These calculated values have been blurred a little, so none is exact

We ran approximate r²SCAN on H diffusing interstitially in θ-alumina (q=+1) and found that its migration energy along [0 1 0] is 0.46 eV. We ran approximate HSE on a zirconium–oxygen divacancy (v_{Zr}–v_{O}) in zirconium silicate in I4_1/amd, No. 141 (remark: v_O–v_Zr(-4) may not be converged; v_Zr(-4) may not be converged) and found that its binding energy (> 0 is attractive) for v_{O}⁰ + v_{Zr}⁴⁻ → (v_{O}-v_{Zr})⁴⁻ is 0.9 eV. When the H–H complex (H_{i}–H_{i}) in 2H-tungsten disulfide is calculated with approximate HSE, the binding energy (> 0 is attractive) for H_{i}⁰ + H_{i}⁰ → (H_{i}-H_{i})⁰ is 2.95 eV. When the Si–Sc complex (Si_{Hf}–Sc_{Hf}) in baddeleyite-type hafnium oxide is calculated with approximate HSE (remark: the host may rearrange around Sc_Hf(+1)), the binding energy (> 0 is attractive) for Sc_{Hf}¹⁺ + Si_{Hf}¹⁺ → (Sc_{Hf}-Si_{Hf})²⁺ is 0.61 eV. When Ni migration by the interstitial mechanism in Si in Fd-3m (diamond-cubic, charge 0) is calculated with approximate HSE, the Em (3D) is 0.33 eV. When the N–N complex (N_{i}–N_{i}) in 4H-silicon carbide is calculated with approximate HSE (remark: the host may rearrange around N_i–N_i(+2)), the (2+/0) thermodynamic transition level above the valence band edge is 2.37 eV. When Zn on the Al site in w-aluminum nitride is calculated with approximate HSE, the (0/1-) thermodynamic transition level above the valence band edge is 1.21 eV. When N on O's site next to Na on Mg's site in MgO in Fm-3m is calculated with approximate HSE, the (0/1-) thermodynamic transition level above the valence band edge is 1.92 eV. When the Ti–La complex (Ti_{Zr}–La_{Zr}) in monoclinic zirconia in P2_1/c, No. 14 is calculated with approximate HSE, the (1-/2-) thermodynamic transition level above the valence band edge is 4.28 eV. When the Sn–Ag complex (Sn_{Zn}–Ag_{Zn}) in B4 zinc oxide is calculated with approximate HSE, the binding energy (> 0 is attractive) for EF at midgap is 0.87 eV. We ran approximate HSE on B on Be's site next to Li on Be's site in wurtzite BeO in P63mc and found that its (1+/0) thermodynamic transition level above the valence band edge is 0.18 eV. We ran approximate HSE on Ag diffusing interstitially in α-quartz germanium dioxide (q=+1) and found that its migration energy along [0 0 1] is 0.07 eV. When the vacancy–Ga complex (v_{O}–Ga_{Sn}) in rutile tin dioxide is calculated with approximate HSE, the (2+/1+) thermodynamic transition level above the valence band edge is -0.29 eV. We ran approximate HSE on a missing As atom in zincblende gallium arsenide (remark: v_As can rearrange into a lower defect) and found that its (3+/1+) thermodynamic transition level above the valence band edge is -0.27 eV. When an oxygen divacancy (v_{O}–v_{O}) in HZO in Pc, No. 7 (long-range-ordered alloy) is calculated with approximate HSE, the binding energy (> 0 is attractive) for v_{O}¹⁺ + v_{O}¹⁺ → (v_{O}-v_{O})²⁺ is -0.17 eV. We ran approximate HSE on the Zr–Zr complex (Zr_{Si}–Zr_{Si}) in α-quartz silica and found that its binding energy (> 0 is attractive) for EF at the VBM is 0.1 eV. When Ga on In's site next to interstitial O in bixbyite In2O3 in Ia-3 is calculated with approximate HSE, the binding energy (> 0 is attractive) for Ga_{In}⁰ + O_{i}¹⁺ → (Ga_{In}-O_{i})¹⁺ is 0.15 eV. We ran approximate r²SCAN on diffusion of Ga-site Be via Ga vacancies in zincblende gallium antimonide (q=-4) (remark: The guest and the vacancy have formal charges of one sign, so they may repel, and be kept together only by the definition) and found that its Em (3D) is 1.86 eV. When the Si–Mg complex (Si_{B}–Mg_{B}) in hexagonal boron nitride is calculated with approximate HSE, the (2+/1+) thermodynamic transition level above the valence band edge is -0.2 eV. We ran approximate HSE on the vacancy–Mg complex (v_{Ga}–Mg_{Zn}) in IGZO in P2/m, No. 10 (long-range-ordered alloy) (remark: v_Ga can rearrange into a lower defect) and found that its binding energy (> 0 is attractive) for Mg_{Zn}⁰ + v_{Ga}³⁻ → (Mg_{Zn}-v_{Ga})³⁻ is 0.27 eV. We ran approximate HSE on Li diffusing interstitially in β-gallium oxide (q=+1) and found that its migration energy along [0 1 0] is 0.43 eV. We ran approximate r²SCAN on He diffusing interstitially in zincblende cadmium telluride (q=0) and found that its Em (3D) is 0.18 eV. When the C–C complex (C_{i}–C_{i}) in cubic diamond (carbon) is calculated with approximate HSE, the binding energy (> 0 is attractive) for C_{i}⁰ + C_{i}⁰ → (C_{i}-C_{i})⁰ is 6.81 eV. We ran approximate HSE on the In–Ga complex (In_{Ge}–Ga_{Ge}) in diamond-cubic germanium and found that its binding energy (> 0 is attractive) for Ga_{Ge}¹⁻ + In_{Ge}¹⁻ + 2 h⁺ → (Ga_{Ge}-In_{Ge})⁰ is 0.12 eV. When K diffusing interstitially in rhombohedral lanthanum aluminate (q=+1) is calculated with approximate HSE, the Em (3D) is 1.4 eV. We ran approximate HSE on the vacancy–Al complex (v_{Zn}–Al_{Zn}) in zincblende zinc selenide and found that its (0/1-) thermodynamic transition level below the conduction band edge is 2.14 eV. We ran approximate HSE on interstitial F in α-calcium fluoride and found that its (0/1-) thermodynamic transition level above the valence band edge is 1.71 eV. When diffusion of Ag-site vanadium via Ag vacancies in fcc silver is calculated with approximate r²SCAN, the Em (3D) is 0.53 eV. We ran approximate HSE on the vacancy–C complex (v_{As}–C_{As}) in cubic boron arsenide (remark: C_As–v_As(0) can rearrange into a lower defect; at or just beyond a band edge in HSE06) and found that its (1+/0) thermodynamic transition level below the conduction band edge is 1.29 eV.